# Surrogate-model predictions for known or invented materials (not first-principles results)

With ML-r²SCAN, we obtain for the a-SiO2/a-HfO2 interface with Ag–Ba oxide interlayer (cation ratio 50:50) (remark: a learned potential made the glass; this method failed a lab check; the HfO2 is largely crystalline) a threshold voltage shift of -1.22 V. Calculations on YNi2In5 (space group Immm) with ML-r²SCAN yield a plasma frequency of 4.5 eV. Calculations on Ba2LuInSe5 (space group Cmc21) with ML-r2SCAN+rVV10 (remark: without LO-TO splitting) yield a top zone-centre optical mode of 246 cm-1. Calculations on ML HfSe2/TiN(100) with ML-r2SCAN+rVV10 yield an ideal work of separation (unrelaxed) of 0.9 J/m^2. With ML-HSE06, we obtain for Vac_Si in SrCa2MgSi2O8 (space group P-3) (remark: further charges may be stable) an acceptor level (0/1-) above Ev of 2.9 eV. With ML-r²SCAN, we obtain for Ca2PtAu2 (space group C2/m) an estimated band gap of 0.0 eV. With ML-r²SCAN, we obtain for the (211) face of Rh6PdPt (space group P4/mmm) a work function of 4.9 eV. Calculations on β-Al0.5In0.5GaO3/β-Al0.5In0.25Ga1.25O3 on β-Al0.5Ga1.5O3(−201) with an ML model of a dielectric-dependent hybrid with spin–orbit coupling (remark: this method failed a lab check) yield a ΔEc (β-Al0.5In0.25Ga1.25O3 relative to β-Al0.5In0.5GaO3) of 0.2 eV. With ML-r²SCAN, we obtain for the (301) surface of Pt8Au (space group I4/mmm) a work function of 5.7 eV. Calculations on the (110) face of Sc2RuCu (space group Fm-3m) with ML-r²SCAN yield a work function of 3.8 eV. With ML-r²SCAN, we obtain for the (11-2) face of La8Cu6Bi2Mo2O27 (space group P-1) an E_vac − E_VBM of 5.4 eV. With ML-BEEF-vdW, on RPBE's structures, we obtain for the (001) face of Sc6Fe2In (space group Immm) an adsorption energy ΔE_ads of CO calculated with the BEEF-vdW functional of -3.1 eV.